Rough figures, taken from calculations and perturbed at random

rutile (TiO₂), v_O–Hᵢ pair by approximate hybrid DFT (HSE06) (remark: sensitive to the host's soft mode; the atom fills the vacancy) → (+1/0) donor level above the valence band 3.15 eV
m-HfO₂, C_O–Fᵢ pair by approximate hybrid DFT (HSE06) (remark: C_O–F_i can rearrange into a lower defect; F_i can rearrange into a lower defect) → binding energy ((C_O–Fᵢ)× from C_O• + Fᵢ′, > 0 is attractive) 1.69 eV
alpha-quartz SiO₂ in No. 154, Al_Si–B_Si pair by approximate hybrid DFT (HSE06) (remark: the host may rearrange around Al_Si–B_Si(0)) → binding energy (neutral defects, > 0 is attractive) 1.08 eV
sphalerite (ZnS), v_Zn–Hᵢ pair by approximate hybrid DFT (HSE06) → binding energy ((v_Zn–Hᵢ)′ from v_Zn′′ + Hᵢ•, > 0 is attractive) 2.21 eV
In1 P1, Se_P–Se_P pair by approximate hybrid DFT (HSE06) → binding energy ((Se_P–Se_P)•• from Se_P• + Se_P•, > 0 is attractive) 0.01 eV
As1 Ga1, Cu_Ga–Te_As pair by approximate hybrid DFT (HSE06) → binding energy (Fermi level at the valence band maximum, > 0 is attractive) 0.71 eV
4H-SiC, Ti_Si–Cᵢ pair by approximate hybrid DFT (HSE06) → binding energy (neutral defects, > 0 is attractive) 1.22 eV
cubic diamond (C), S_C–Si_C pair by approximate hybrid DFT (HSE06) → binding energy ((S_C–Si_C)× from S_C× + Si_C×, > 0 is attractive) -0.28 eV
rhombohedral LaAlO₃ in No. 167, F_O–N_O pair by approximate hybrid DFT (HSE06) → (+5/+4) transition level above the valence band 0.65 eV
Si2N2O in Cmc21, vacancy of O next to a vacancy of O by approximate hybrid DFT (HSE06) → binding energy ((v_O–v_O)′′ from v_O′ + v_O′, > 0 is attractive) 0.98 eV
hexagonal La2O3 in P-3m1, interstitial H next to interstitial H by approximate hybrid DFT (HSE06) → binding energy ((Hᵢ–Hᵢ)× from Hᵢ′ + Hᵢ•, > 0 is attractive) 0.46 eV
Sc2O3 in Ia-3, Be migration by the interstitial mechanism, bixbyite, charge +2 by approximate DFT (r2SCAN) → 3D migration barrier 1.62 eV
beta-Si₃N₄, v_Si–Hᵢ pair by approximate hybrid DFT (HSE06) (remark: the host may rearrange around v_Si–H_i(0); v_Si can rearrange into a lower defect) → binding energy (neutral defects, > 0 is attractive) 5.35 eV
Ga2O3 in C2/m, Br migration by the interstitial mechanism, β-phase, charge -1 by approximate DFT (r2SCAN) (remark: In r2SCAN a form with the displaced host atom further from the guest, or the host further rearranged, lies up to 0.2 eV below the lowest compact form) → [0 1 0] migration barrier 0.61 eV
Ga1 In1 O4 Zn1 in No. 10, Si_Ga–v_Zn pair, compositionally ordered alloy by approximate hybrid DFT (HSE06) (remark: the host may rearrange around v_Zn(0)) → binding energy (neutral defects, > 0 is attractive) 2.89 eV
monoclinic ZrO₂, C_O–Ta_Zr pair by approximate hybrid DFT (HSE06) (remark: the host may rearrange around C_O–Ta_Zr(+7); C_O–Ta_Zr(+7) may not be converged) → (+7/+5) transition level above the valence band 2.18 eV
2H-MoS₂ in No. 194, C_S–Ti_Mo pair by approximate hybrid DFT (HSE06) → binding energy (neutral defects, > 0 is attractive) 0.68 eV
diamond cubic Si in Fd-3m, Bi on Si's site next to interstitial F by approximate hybrid DFT (HSE06) → binding energy (neutral defects, > 0 is attractive) 1.27 eV
Al1 N1, Ca_Al–O_N pair by approximate hybrid DFT (HSE06) → (+1/0) donor level above the valence band 0.65 eV
Cd1 Te1, Ga_Cd–Ga_Cd pair by approximate hybrid DFT (HSE06) → binding energy (Fermi level in the middle of the gap, > 0 is attractive) -0.49 eV
Hf1 O4 Zr1 in No. 7, La_Zr–v_O pair, compositionally ordered alloy by approximate hybrid DFT (HSE06) → binding energy (Fermi level in the middle of the gap, > 0 is attractive) 0.93 eV
hexagonal BN, Be_B–v_N pair by approximate hybrid DFT (HSE06) → binding energy (neutral defects, > 0 is attractive) 5.75 eV
MgO in Fm-3m, Ni migration by the interstitial mechanism, rock-salt, charge 0 by approximate hybrid DFT (HSE06) → 3D migration barrier 0.49 eV
Ga1 P1, diffusion of interstitial Cl, q=-1 by approximate DFT (r2SCAN) → 3D migration barrier 0.51 eV